Task: estimate the ML-r²SCAN+rVV10 result for amorphous Sn47Zn27Mg21In5 oxide (remark: a learned potential made the glass).
Answer: E 121 GPa

Task: estimate the ML-r²SCAN+rVV10 result for amorphous La53Hf34Ba13 oxynitride with 5% N (remark: a learned potential made the glass).
Answer: E 83 GPa

Q: What does ML-r²SCAN+rVV10 give for non-crystalline silicon-tellurium-selenium-sulfur (21 at.% Si, 30 at.% Te, 39 at.% Se and 10 at.% S) (remark: a learned potential made the glass)?
A: The E is 13.5 GPa.

Task: estimate the ML-r²SCAN+rVV10 result for amorphous Si52Sr38B10 oxynitride with 20% N (remark: a learned potential made the glass).
Answer: E 69 GPa